Estimates, from a fitted model

ML-estimated high-frequency dielectric constant:
AlO4V: 3.77
Cr7O12Ru: 6.7
C0.99N0.01: 5.7
Bi1.9Ge0.1Te1.75Se1.19: 28.0
AsGaSbTm: 13.9
F11Rb2Sb3: 2.40
F6LaLiNi: 2.25
tetragonal Sr0.04Cd0.96As2 (I4_122): 11.6